## LaOs2/InAlP2 (110) interface
ML-r2SCAN with HSE06 band edges results
remark: this method failed a lab check
electron injection barrier: 0.9 eV

## monoclinic Ag3HSe2O8 (P2_1/c, no. 14)
ML-r2SCAN meta-GGA results
conduction-band effective mass: 0.5 m₀

## Ta4SnS8 (P63/mmc)
ML-r2SCAN meta-GGA results
remark: without LO-TO splitting
highest phonon wavenumber at q = 0 (without LO–TO splitting): 397 cm-1

## MgZn3Se4 (Pmn21), Mg and Zn on each other's sites, charge: 0
ML-r2SCAN+rVV10 results
formation energy of a close antisite pair: 0.0 eV